Machine-learning estimates, not calculations

Task: estimate the ML-r²SCAN+rVV10 result for cubic SrMg(111) on a γ′-Cu3Al(100) substrate.
Answer: ideal work of separation (W_sep) 1.96 J m-2

Q: What does ML-r²SCAN+rVV10 give for Rh(001) on C(001) (diamond structure) (remark: this method failed its lab check)?
A: The separation work is 4.01 J m-2.

Q: What does ML-r²SCAN+rVV10 give for monoclinic Nb2Se(100) on an orthorhombic Nb5B6(010) substrate?
A: The ideal work of separation (W_sep) is 3.37 J m-2.

Task: estimate the ML-r²SCAN+rVV10 result for hexagonal NiSb(0001) on a fcc Pb(110) substrate.
Answer: ideal work of separation (W_sep) 2.28 J m-2